| compound | space group | case | functional | remark | result |
|---|---|---|---|---|---|
| BaZn$_2$Si$_2$O$_7$ | Cmcm | $\mathrm{K_{Ba}}$ center | ML-DD-RSH-CAM | further charges may be stable | transition level above valence band (0/-1) 2.12 eV |
| Li$_3$LuZrO$_5$ | Cm | - | ML-DFT (r2SCAN) | - | predicted band gap 4.63 eV |
| Ti$_3$AlC$_2$/H-terminated diamond(110) Schottky junction | - | - | ML-r2SCAN with HSE06 band edges | this method failed a lab check | electron barrier 4.91 eV |
| La$_2$Rh$_4$Sn$_3$ | Cmce | - | ML-DFT (r2SCAN) | - | predicted band gap 0.00 eV |
| PdSn$_3$/O-terminated diamond(001) Schottky junction | - | - | ML-r2SCAN with HSE06 band edges | this method failed a lab check | electron barrier 3.42 eV |
| Ba$_5$Sb$_2$O$_{10}$ | Cmc2$_1$ | $\mathrm{K_{Ba}}$ center | ML-DD-RSH-CAM | further charges may be stable | transition level above valence band (0/-1) 2.07 eV |
| GaRh$_2$ | Fd$\bar{3}$m | - | ML-DFT (r2SCAN) | - | phonon-limited resistivity at 300 K 28.8 μΩ cm |
| La$_2$Fe$_2$Si(11$\bar{1}$) | C2/c | - | ML-DFT-LDA | - | work function 2.91 eV |
| W$_{23}$Rh$_{48}$Ge | Pm | neutral $\mathrm{V_{W}}$ center, in the tungsten-rich limit | ML-DFT (r2SCAN) | - | formation energy 1.19 eV |
| Mn | P4$_1$32 | dilute Sn solute | ML-DFT (r2SCAN) | - | heat of solution from its element -0.06 eV |
| La$_4$MnS$_7$ | Cm | - | ML-r2SCAN and HSE06 | - | static dielectric constant 25.2 |
| MgZnS2 | Pmc21 | interstitial H, in the growth that favours it most | ML-r2SCAN with HSE06 band edges | further charges may be stable | formation energy with Fermi level in mid gap 1.85 eV |